Learned estimates of DFT results for materials that may not exist:

TiGa₂CoO₆ (P3̄m1) by ML-r²SCAN+U => hole mass 7.3 m_e
ThCl₄ (I4₁/amd), interstitial lithium atom by ML-r²SCAN+rVV10 with HSE06 band edges (remark: further charges may be stable) => transition level above valence band (+1/0) 4.52 eV
In6GeMo2Pd27 (Pm) by ML-r²SCAN => plasma frequency 2.45 eV
Bi₂Sn₃Ba (C2/m) by ML-HSE06 => predicted band gap 0.00 eV
C₇H₁₄ClNS₂Pb (P1̄) by ML-r²SCAN+rVV10 => hole mass 3.09 m_e
a-SiO₂/a-HfO₂ interface with Mg–V oxide interlayer (cation ratio 50:50) by ML-r²SCAN (remark: a learned potential made the glass; this method failed a lab check; the HfO2 is largely crystalline) => threshold shift -0.202 V
amorphous Hf50Al46Ni4 oxide by ML-r²SCAN with HSE06's shift (remark: a learned potential made the glass; this method failed a lab check) => predicted Tauc gap 5.27 eV
CsO (R3̄m) by ML-r²SCAN => energy of formation -1.11 eV per atom
C5H10N7NaO2 (P-1) by ML-r²SCAN+rVV10, quasi-harmonic to first order => mean linear thermal expansion at 300 K by r2SCAN 25.3 10⁻⁶/K
Cu3AgAsRhI4Cl8 (P21/c) by ML-r²SCAN => predicted band gap 0.55 eV
a-Te₀.₆Hf₀.₄O₂ by ML-r²SCAN+rVV10 (remark: a learned potential made the glass) => Young's modulus 63 GPa
Na₄ICl₃ (Cmmm) by ML-r²SCAN+rVV10 => hole mass 2.06 m_e
VNiGa (Pnma), neutral V vacancy, V-rich by ML-r²SCAN => defect formation energy 1.95 eV
InPdRh₂B (P4/mmm) by ML-r²SCAN => plasma frequency 1.78 eV
a-Nb₀.₈₂In₀.₁₈O₂.₃₂ by ML-r²SCAN with HSE06's shift (remark: a learned potential made the glass; this method failed a lab check) => predicted Tauc gap 4.15 eV
SrMnS3 (P63/mmc) by ML-r²SCAN => hole mass 0.64 m_e
HfAgBiSe₄(110) surface (P4₁22) by ML-r²SCAN => ionization potential 5.48 eV
AuRh₃Pt₃Co₉(100) surface (P1) by ML-r²SCAN => work function 4.82 eV
a-B₀.₄₇Al₀.₃₉La₀.₀₇Si₀.₀₇O₁.₅₃ by ML-r²SCAN+rVV10 (remark: a learned potential made the glass) => Young's modulus 73 GPa
4H-SiC covered by amorphous Tb₀.₇Si₀.₃O₁.₆₅ by ML-r²SCAN with hybrid band edges (remark: a learned potential made the glass; this method failed a lab check; 4f levels left out) => electron barrier 1.01 eV
VPt/Si (111) by ML-r²SCAN with HSE06 band edges (remark: this method failed a lab check) => electron barrier 0.65 eV
MgS₂O₅(001) surface (P1̄), from the bulk band edges by ML-r²SCAN => ionization potential 7.03 eV
CsSi₂Se₄ClO₁₆ (Pc) by ML-r²SCAN and HSE06 => electronic permittivity 2.72
WBa₂S₅(100) surface (C2/c) by ML-r²SCAN => ionization potential 4.97 eV
amorphous Al37Si33Hf21Zr9 oxide by ML-r²SCAN with HSE06's shift (remark: a learned potential made the glass; this method failed a lab check) => predicted Tauc gap 5.79 eV
1L-h-BN supported on Ti₂CCl₂ by ML-r²SCAN+rVV10 => unrelaxed work of separation 0.26 J/m²
TiN (100) (Fm3̄m)/NaYS₂ (0001) (R3̄m) interface by ML-r²SCAN+rVV10 (remark: this method failed a lab check) => work of separation 0.44 J/m²
Y₃Sm₆Li₂NaTe₁₅ (R3) by ML-r²SCAN and r²SCAN+rVV10 => static permittivity 17.8
TaO₅P (P4/nmm) by ML-HSE06 (remark: without LO-TO splitting) => top optical phonon 1211 cm⁻¹
BaCr2O4 (Fd-3m) by ML-r²SCAN+U, with HSE06's ε∞ => static permittivity 12.1
a-SiO₂/a-HfO₂ interface with Ge–Ba oxide interlayer (cation ratio 75:25) by ML-r²SCAN (remark: a learned potential made the glass; this method failed a lab check; the HfO2 is largely crystalline) => threshold shift -0.517 V
Cs₂PoS₂ (Cmc2₁) by ML-r²SCAN+rVV10 => shear modulus 9.8 GPa